# Neural-network predictions for materials that may not exist (not calculations)

According to ML-DFT-r2SCAN, Sr2(CN2)F2 [P-3m1] (at 300 K) has a ρc_v of 1.9 MJ/(m³ K).

At the ML-DFT-r2SCAN level, AgLi₂SbS₄ [I4̄2m, no. 121] (at 300 K) shows a ρc_v of 1.7 MJ/(m³ K).

At the ML-DFT-r2SCAN level, LuInBiIO₄ [P1̄, no. 2] (at 300 K) shows a ρc_v of 2.0 MJ/(m³ K).

According to ML-DFT-r2SCAN, Ba6MgHf(BO3)6 [R-3] (at 300 K) has a ρc_v of 2.1 MJ/(m³ K).

According to ML-r²SCAN+rVV10, Ga₄SnAs₂S [I4̄2m, no. 121] (at 300 K) has a ρc_v of 1.6 MJ/(m³ K).

At the ML-r²SCAN+U level, BaMn(LuO3)2 [Pnma] (at 300 K) shows a ρc_v of 2.6 MJ/(m³ K).

At the ML-DFT-r2SCAN level, Rb2ClAlF6 [Fm-3m] (at 300 K) shows a ρc_v of 2.1 MJ/(m³ K).

According to ML-DFT-r2SCAN, Li₂BeGeO₄ [P2₁/c, no. 14] (at 300 K) has a ρc_v of 2.9 MJ/(m³ K).

At the ML-DFT-r2SCAN level, Yb₂CrH₆ [Fm3̄m, no. 225] (at 300 K) shows a ρc_v of 2.1 MJ/(m³ K).

At the ML-DFT-r2SCAN level, CaLu₂O₄ [P1, no. 1] (at 300 K) shows a ρc_v of 2.5 MJ/(m³ K).

According to ML-DFT-r2SCAN, Na3La3Zn2Pb4Se12 [P-1] (at 300 K) has a ρc_v of 1.5 MJ/(m³ K).

At the ML-DFT-r2SCAN level, NaSbF₆ [R3̄, no. 148] (at 300 K) shows a ρc_v of 2.3 MJ/(m³ K).

According to ML-r²SCAN+rVV10, Ga₃AsP₂ [P6₃mc, no. 186] (at 300 K) has a ρc_v of 1.8 MJ/(m³ K).

At the ML-r²SCAN+U level, CuSrPdO₄ [Imma, no. 74] (at 300 K) shows a ρc_v of 2.5 MJ/(m³ K).

According to ML-DFT-r2SCAN, C(SO₄)₂ [Pnma, no. 62] (at 300 K) has a ρc_v of 1.9 MJ/(m³ K).

At the ML-DFT-r2SCAN level, Zr2Ac2O7 [Fd-3m] (at 300 K) shows a ρc_v of 2.3 MJ/(m³ K).